Calculated results with some random noise added

approximate HSE06 run on cubic Y2O3, hafnium–hydrogen defect pair (Hf_Y–H_i) finished: transition level ε(0/−) measured from the VBM = 5.36 eV
approximate HSE06 run on α-Al2O3 (R-3c), Mg on Al's site next to N on O's site finished: Eb (isolated defects minus complex) for (Mg_Al-N_O)⁰ formed from Mg_Al⁻ + N_O⁺ = 0.81 eV
approximate HSE06 run on 4H-SiC, oxygen–vacancy defect pair (O_C–V_Si) finished: transition level ε(0/−) measured from the VBM = 1.88 eV
approximate HSE06 run on monoclinic Ga2O3, aluminum–chlorine defect pair (Al_Ga–Cl_O) finished: Eb (isolated defects minus complex) for n-type limit, EF = Ec = -0.34 eV
approximate HSE06 run on monoclinic ZrO2 (P21/c), hafnium–scandium defect pair (Hf_Zr–Sc_Zr) finished: transition level ε(2+/0) measured from the VBM = 0.7 eV
approximate HSE06 run on alpha-quartz SiO2, hafnium–zirconium defect pair (Hf_Si–Zr_Si) finished: transition level ε(0/−) measured from the VBM = 7.31 eV
approximate HSE06 run on zincblende InP (F-43m), diffusion of the As_P-V_P complex, q = -1 finished: barrier to long-range migration in three dimensions = 1.69 eV
approximate HSE06 run on CaF2 (Fm-3m), La on Ca's site next to interstitial H (remark: La_Ca–H_i(+2) is lower with its parts further apart) finished: transition level ε(2+/0) measured from the VBM = 5.11 eV
approximate HSE06 run on HfZrO4 (Pc), C on O's site next to Sr on Hf's site, an ordered alloy (remark: C_O–Sr_Hf(+4) may not be converged; the host may rearrange around C_O–Sr_Hf(+2)) finished: transition level ε(4+/2+) measured from the VBM = 3.03 eV
approximate r²SCAN run on orthorhombic Si2N2O (Cmc21), Ni_i migration, q = +1, unpaired electrons: 1 finished: migration energy along [0 0 1] = 0.01 eV
approximate HSE06 run on monoclinic HfO2 (P21/c), tin–titanium defect pair (Sn_Hf–Ti_Hf) finished: Eb (isolated defects minus complex) for (Sn_Hf-Ti_Hf)⁺ formed from Sn_Hf⁰ + Ti_Hf⁺ = -0.05 eV
approximate r²SCAN run on rutile SnO2 (P42/mnm), Zr_i migration, q = +4 finished: migration energy along [0 0 1] = 1.23 eV
approximate r²SCAN run on garnet Y3Al5O12 (Ia-3d), Hf_i migration, q = +2 finished: barrier to long-range migration in three dimensions = 2.38 eV
approximate HSE06 run on diamond cubic Si (Fd-3m), sulfur–oxygen defect pair (S_Si–O_i) finished: Eb (isolated defects minus complex) for (S_Si-O_i)⁺ formed from S_Si⁺ + O_i⁰ = 0.29 eV
approximate HSE06 run on wurtzite GaN, carbon–germanium defect pair (C_N–Ge_Ga) finished: Eb (isolated defects minus complex) for (C_N-Ge_Ga)⁰ formed from C_N⁻ + Ge_Ga⁺ = 0.9 eV
approximate HSE06 run on wurtzite ZnO (P63mc), interstitial H next to interstitial H finished: transition level ε(2+/0) measured from the VBM = 2.39 eV
approximate HSE06 run on HfSiO4 (I41/amd), Ti on Hf's site next to a vacancy of O (remark: some electrons of Ti_Hf–v_O(-3) may be the host's own) finished: transition level ε(2−/3−) measured from the VBM = 6.61 eV
approximate HSE06 run on antiferrodistortive SrTiO3, fluorine–hydrogen defect pair (F_O–H_i) (remark: sensitive to the host's soft mode; the perfect host can distort, which the reference lacks) finished: Eb (isolated defects minus complex) for n-type limit, EF = Ec = -0.13 eV
approximate r²SCAN run on hexagonal La2O3 (P-3m1), diffusion of the Al_La-V_La complex, q = -3 (remark: The lowest form's or the saddle's largest moves, in the smaller cell and then in HSE06, add up to over 0.8 Å, so HSE06's value is less sure) finished: migration barrier within the (0 0 1) plane = 1.68 eV
approximate HSE06 run on ZB GaAs, boron–vacancy defect pair (B_Ga–V_As) (remark: the host may rearrange around B_Ga–v_As(-1); B_Ga–v_As can rearrange into a lower defect; v_As can rearrange into a lower defect) finished: Eb (isolated defects minus complex) for (B_Ga-V_As)⁻ formed from B_Ga⁰ + V_As⁻ = -0.17 eV
approximate HSE06 run on zincblende AlAs (F-43m), tellurium–vacancy defect pair (Te_As–V_Al) (remark: v_Al can rearrange into a lower defect) finished: Eb (isolated defects minus complex) for neutral pair from neutral constituents = 3.09 eV
approximate HSE06 run on tetragonal GeO2, silicon–vacancy defect pair (Si_Ge–V_Ge) (remark: Si_Ge–v_Ge can rearrange into a lower defect) finished: transition level ε(2−/3−) measured down from the CBM = 2.24 eV
approximate HSE06 run on 2H-AlN, beryllium–vacancy defect pair (Be_Al–V_Al) (remark: Be_Al–v_Al(-4) may not be converged; Be_Al–v_Al can rearrange into a lower defect; v_Al can rearrange into a lower defect) finished: Eb (isolated defects minus complex) for (Be_Al-V_Al)⁴⁻ formed from Be_Al⁻ + V_Al³⁻ = -1.33 eV
approximate HSE06 run on zincblende ZnS (F-43m), chlorine–vacancy defect pair (Cl_S–V_S) (remark: the host may rearrange around Cl_S–v_S(0); the host may rearrange around Cl_S–v_S(-1)) finished: transition level ε(0/−) measured from the VBM = 2.51 eV
approximate HSE06 run on 3C-GaP, cadmium–zinc defect pair (Cd_Ga–Zn_Ga) finished: Eb (isolated defects minus complex) for (Cd_Ga-Zn_Ga)²⁻ formed from Cd_Ga⁻ + Zn_Ga⁻ = -0.35 eV
approximate HSE06 run on bulk 2H-MoS2 (P63/mmc), N_i migration, q = 0, unpaired electrons: 1 finished: migration barrier within the (0 0 1) plane = 2.29 eV
approximate r²SCAN run on rhombohedral YOF (R-3m), Zn_i migration, q = +2 finished: migration barrier within the (0 0 1) plane = 2.5 eV
approximate r²SCAN run on zincblende ZnSe (F-43m), P_i migration, q = +1 finished: barrier to long-range migration in three dimensions = 0.99 eV